ML estimates for known or invented materials (not simulated directly)

compound, space group, method, lowest plasmon [eV]
BaGaGe, "P3m1, No. 156", ML-r2SCAN, 11.1